Properties predicted by machine learning for possibly hypothetical materials (not calculations)

ML-r²SCAN+U predicts that Na$_3$CrSO$_7$P in P2$_1$/m, No. 11 has an effective electron mass in the c direction of 8 m0. ML-DFT-r2SCAN predicts that SrAlBO$_3$F$_2$ in P$\bar{6}$2c, No. 190 has a highest thickness-shear piezoelectric coupling K² of 1 %. ML-DFT-r2SCAN predicts that Sr8CoCu2 in C2/m has an absorptive part of the interband relative permittivity at 3 eV of 3.8. ML-DFT-HSE06 predicts that Rb2LaTh5O11N in Pm has a net magnetic moment μ of 0.00 Bohr magnetons per atom.